None of the values below was calculated or measured; each is a machine-learned estimate of what the named method would yield. Some random noise has been added.

We report the ML-HSE06 E_bind for neutral pair from neutral constituents (> 0 is attractive) for a nearest-neighbor Ru_Si–Ag_Si pair in 4H-SiC as 1.4 eV.
As for a H_i-Li_i pair in InGaZnO4 (P2/m, No. 10, ordered alloy), the complex binding energy (> 0 is attractive) for neutral pair from neutral constituents with ML-HSE06 comes out at about 0.27 eV.
For a Va_N-Ta_i pair in gallium nitride, we find the ML-HSE06 binding energy E_b (neutral pair from neutral constituents, energy released on pairing) to be 2.8 eV.
Applied to the Au_Hf–La_Hf pair in hafnon (hafnium orthosilicate), ML-HSE06 gives the complex binding energy (neutral pair from neutral constituents, energy released on pairing) as 0.2 eV.
In this work, the binding energy (neutral pair from neutral constituents, positive means attraction) for antimony substituting for zinc adjacent to tin substituting for zinc in ZnSe at the ML-HSE06 level is about 1.4 eV.
In this work, the E_bind (positive means attraction) for neutral pair from neutral constituents for a defect pair of Bi substituting for O and Sr substituting for In in bixbyite indium(III) oxide at the ML-HSE06 level is 1.1 eV.
System: the Ca(Zr)–Mg(Zr) center in HfZrO4 (HZO) (Pc, no. 7, an ordered alloy); functional: ML-HSE06; binding energy (positive if they attract) (between neutral defects): about -0.21 eV.
Note that the ML-HSE06 binding energy (neutral pair from neutral constituents, positive means attraction) for the complex formed by Nb on the Si site and vanadium on the Si site in 3C-SiC (F-43m, cubic) is about 0.7 eV.
The binding energy (positive if they attract) (between neutral defects) obtained with ML-HSE06 for a nearest-neighbor Cu_i–Ge_Mg pair in MgO is about 2.21 eV.
For Ga replacing W adjacent to the Ti interstitial in 2H-tungsten(IV) selenide, the E_bind (neutral pair from neutral constituents, energy cost of separating the pair) expected from ML-HSE06 is 2.6 eV.
